Learned estimates of DFT results for real and hypothetical materials (not simulated directly).

1. Y3Hf6TaWN6 in Pm: ML-DFT (PBEsol) room-temperature resistivity 36.2 uOhm cm
2. BiAs3O6 in P-3: ML-r2SCAN+rVV10 ΔE_f -1.30 eV per atom
3. Y2W2O9 in P-1: ML-DFT (r2SCAN) hole effective mass m_p* 5.5 m_e
4. Sc2PdAg (110) surface in P4/mmm: ML-DFT (r2SCAN) work function φ 3.53 eV
5. MoZn3 (301) surface in I4/mmm: ML-DFT (r2SCAN) γ_surf 1.88 J/m2
6. NbAu2Zn3 in P4/mmm: ML-DFT (r2SCAN) α_V/3 at 300 K 15.6 ppm/°C
7. GaN/In0.125Al0.375Ga0.5N heterojunction, (10−10) orientation, at the in-plane lattice constant of Al0.1875Ga0.8125N: ML-HSE06 with spin–orbit coupling (remark: this method failed a lab check) conduction-band offset (second layer minus the first layer) 0.01 eV
8. Cd3ZnSe4 in I-42m: ML-r2SCAN+rVV10 ΔE_f -0.75 eV per atom
9. In in contact with CdS(10-10): ML-DFT (r2SCAN) interface energy -0.01 J/m2
10. Sr8O7(O2) in C2/c, (100) slab: ML-DFT (r2SCAN) ionization potential (IP) 3.66 eV
11. amorphous Ge85Mg15 oxynitride with 22% N: an ML model of a learned potential density 3.68 g cm⁻³
12. Ca8ZnAl2 in C2/m: ML-DFT (r2SCAN) ω_p 1.84 eV
13. Ga2Ge2O7 (211) surface in Fd-3m: ML-r2SCAN+rVV10 ionization potential (IP) 7.16 eV
14. TiV2B6 in P6/mmm: ML-DFT (PBEsol) incompressibility 291 GPa
15. CsCd4O4 (321) surface in I4/m: ML-DFT (PBEsol) γ_surf 0.42 J/m2
16. La(111) on Bi2O3(−101) (bismite structure): ML-r2SCAN+rVV10 (remark: this method failed a lab check) work of separation W_sep 3.17 J/m2
17. Fm-3m NaCl(100) on C2/c CaGa4O7(100): ML-r2SCAN+rVV10 with HSE06 band edges valence-band offset (film minus the substrate) -0.95 eV
18. Sr2CaSi2O6 in R-3m: ML-DFT (r2SCAN) hole effective mass m_p* 1.01 m_e
19. Cd2SbP3 (011) surface in Imm2: ML-r2SCAN+rVV10 γ_surf 0.68 J/m2
20. BaTaF7 in Pa-3, La dopant on a Ba site: ML-hybrid DFT (HSE06) (remark: further charges may be stable) transition level ε(+/0) measured from the VBM 6.90 eV
21. Nb21S8(110) on top of Ba3As2O8(0001): ML-r2SCAN+rVV10 with HSE06 band edges (remark: this method failed a lab check) barrier height Φ_Bn 1.00 eV
22. RaCu2S2 in I4/mmm, Ra antisite on the Cu site, in the growth that favours it most: ML-r2SCAN+rVV10 with HSE06 band edges (remark: further charges may be stable) formation energy for E_F in the middle of the band gap 4.22 eV
23. MnAl2TeO8 in Pna21: ML-r2SCAN+U (remark: without LO-TO splitting) highest phonon wavenumber at q = 0 (without LO–TO splitting) 853 cm⁻¹
24. Ge3TaHg8 in Cmcm: ML-DFT (r2SCAN) shear elastic modulus 10.4 GPa
25. GaP0.625Sb0.375/Si0.78125Ge0.21875 on GaAs(110): ML-HSE06 with spin–orbit coupling (remark: this method failed a lab check) conduction-band offset (second layer minus the first layer) -0.52 eV
26. CuScOTe in P4/nmm: ML-DFT (r2SCAN) hole effective mass m_p* 0.45 m_e
27. Ag(111) on MoC(10−10) (tungsten carbide structure): ML-r2SCAN+rVV10 (remark: this method failed a lab check) work of separation W_sep 2.39 J/m2
28. R-3m NaHoS2(10-14) on I4/mmm Ca4Dy2O(001), fit 2: ML-r2SCAN+rVV10 (remark: this method failed a lab check) work of separation W_sep 0.93 J/m2
29. Ba24HgHf5O36 in P-3: ML-hybrid DFT (HSE06) ε_∞ 3.77
30. Pnnm CaCl2(110) on P63/mmc Ru(10-10): ML-r2SCAN+rVV10 (remark: this method failed a lab check) work of separation W_sep 0.98 J/m2
31. amorphous Se0.52Ge0.2Si0.15Te0.13: ML-DFT (r2SCAN) (remark: a learned potential made the glass) static k value 9.5
32. monoclinic Al2O3(100) grown on AgGaS2(103): ML-r2SCAN+rVV10 with HSE06 band edges valence-band offset (film minus the substrate) -1.90 eV